## K3AsSe3 in No. 198
ML-DD-r2SCANH with spin-orbit coupling results
estimated band gap: 3.8 eV

## Zn2SnGeAsP5 in No. 2
ML-HSE06 with spin-orbit coupling results
estimated band gap: 1.1 eV

## Y3BiS6 in No. 36
ML-HSE06 results
estimated band gap: 2.2 eV

## SrYGaTcO6 in No. 215
ML-HSE06 results
estimated band gap: 3.1 eV

## Zr4CN3 in No. 139
ML-HSE06 results
estimated band gap: 0.0 eV

## Sr2RhTaO6 in No. 194
ML-HSE06 results
estimated band gap: 3.4 eV

## Rb3Ag2GaS4 in No. 33
ML-HSE06 results
estimated band gap: 3.0 eV

## Fr4Sc3Al2Ag2F21 in Fm-3m
ML-HSE06 results
estimated band gap: 5.9 eV

## K3Sr2UTe6 in No. 62
ML-HSE06 results
estimated band gap: 1.4 eV

## Sr23Zr4BiO32 in No. 38
ML-HSE06 results
estimated band gap: 1.3 eV

## K5Na5Zr5S6O9 in P-1
ML-GW (G0W0@r2SCAN) results
estimated band gap: 4.4 eV

## Ca2LaPN4 in No. 4
ML-GW (G0W0@r2SCAN) results
estimated band gap: 3.2 eV

## RuO(CO3) in No. 113
ML-HSE06 results
estimated band gap: 1.9 eV

## Cd13Ga2O16 in I4/mmm
ML-G0W0 with spin-orbit coupling results
estimated band gap: 1.1 eV

## K3Ce3PaS8 in R-3m
ML-HSE06 results
estimated band gap: 2.1 eV

## RbNa3Ca4Bi4Br24 in No. 166
ML-HSE06 results
estimated band gap: 3.8 eV